Estimated by a model fitted to DFT

R-3m PdCoO2(01-15) on C2/c Cu6Sn5(001); ML-estimated r2SCAN+rVV10; ideal work of separation: 2.44 J/m2
rhombohedral HgIn (11-20) deposited on tetragonal CoGa3 (111); ML-estimated r2SCAN+rVV10; ideal work of separation: 1.54 J/m2
cubic Ag2O (110) deposited on orthorhombic Ag2BaSnS4 (001); ML-estimated r2SCAN+rVV10; ideal work of separation: 1 J/m2
cubic YMg (110) deposited on H-phase Ti2AlN (0001); ML-estimated r2SCAN+rVV10; ideal work of separation: 3.07 J/m2
hexagonal Ru (10-10) deposited on orthorhombic HfSi2 (021); ML-estimated r2SCAN+rVV10; ideal work of separation: 4.82 J/m2
P63/mmc Pr(0001) on P21/c Pd7Se2(001); ML-estimated r2SCAN+rVV10; ideal work of separation: 3.41 J/m2
CsCl-type TiRe (100) deposited on hexagonal V2AlC (10-10); ML-estimated r2SCAN+rVV10; ideal work of separation: 3.34 J/m2
P6/mmm NdGa2(10-11) on F-43m VFeSb(110); ML-estimated r2SCAN+rVV10 (remark: this method failed a lab check: work of separation); ideal work of separation: 2.79 J/m2
Im-3m Na(100) on Pnma GaO2H(100); ML-estimated r2SCAN+rVV10 (remark: this method failed a lab check: work of separation); ideal work of separation: 0.63 J/m2
tetragonal WSi2 (001) deposited on cubic Sc2O3 (100); ML-estimated r2SCAN+rVV10 (remark: this method failed a lab check: work of separation); ideal work of separation: 1.72 J/m2
tetragonal HgCdTe2 (100) [zincblende (110)] deposited on tetragonal Ca4As2O (001); ML-estimated r2SCAN+rVV10; ideal work of separation: 0.69 J/m2
Pm-3m SrTiO3(110) on P42/ncm AuI(001); ML-estimated r2SCAN+rVV10; ideal work of separation: 0.23 J/m2
Fm-3m AgBr(111) on R-3m KErS2(0001); ML-estimated r2SCAN+rVV10; ideal work of separation: 0.96 J/m2
fcc Cu (100) deposited on TiAl3-type NbGa3 (112); ML-estimated r2SCAN+rVV10; ideal work of separation: 2.98 J/m2
hexagonal close-packed Os (0001) deposited on orthorhombic NdBO3 (011); ML-estimated r2SCAN+rVV10 (remark: this method failed a lab check: work of separation); ideal work of separation: 1.07 J/m2
tetragonal Sn (110) deposited on orthorhombic Li2PdO2 (001); ML-estimated r2SCAN+rVV10 (remark: this method failed a lab check: work of separation); ideal work of separation: 0.41 J/m2
P42/mnm MgH2(100) on P42/ncm AuBr(001); ML-estimated r2SCAN+rVV10; ideal work of separation: 0.13 J/m2
tetragonal AgInS2 (101) deposited on tetragonal Ga2Te5 (100); ML-estimated r2SCAN+rVV10; ideal work of separation: 0.39 J/m2
Cmcm SrSn(010) on P63/mmc AlTi4N3(0001); ML-estimated r2SCAN+rVV10; ideal work of separation: 1.83 J/m2
Ti(0001) on Li2O(110) (antifluorite structure); ML-estimated r2SCAN+rVV10 (remark: this method failed a lab check: a work of adhesion's change between two substrates); ideal work of separation: 2.2 J/m2
orthorhombic Cu3Ge (001) deposited on hexagonal Mo2GaC (0001); ML-estimated r2SCAN+rVV10; ideal work of separation: 4.06 J/m2
hexagonal Ti (10-10) deposited on FeB-type TiB (210); ML-estimated r2SCAN+rVV10; ideal work of separation: 4.42 J/m2
cubic InAs (110) deposited on TiO2 (101) [I41/amd]; ML-estimated r2SCAN+rVV10; ideal work of separation: 0.27 J/m2
cubic YB6 (111) deposited on hexagonal NbSe2 (0001); ML-estimated r2SCAN+rVV10; ideal work of separation: 0.91 J/m2